Rough figures, taken from calculations and perturbed at random

| crystal | space group | case | method | remark | transition level for +2/+1 relative to the VBM [eV] |
|---|---|---|---|---|---|
| HfO2 | Pca21 | La at a site normally held by Hf paired with the Zr-on-Hf substitution at nearest-neighbour distance | approximate HSE06 | the host may rearrange around La_Hf–Zr_Hf(+1); the host may rearrange around La_Hf–Zr_Hf(+2) | 0.42 |